ML estimates (not simulated directly):

We ran ML-r²SCAN on Ba₂MgAl₃ [Imm2, No. 44] and found that its B_0 is 32 GPa.

When an Al₀.₉₃₇₅Ga₀.₀₆₂₅P/GaAs heterostructure (substrate: GaP(110)) is calculated with ML-HSE06 with spin–orbit coupling (remark: this method failed a lab check), the conduction band offset (GaAs relative to Al₀.₉₃₇₅Ga₀.₀₆₂₅P) is 0.3 eV.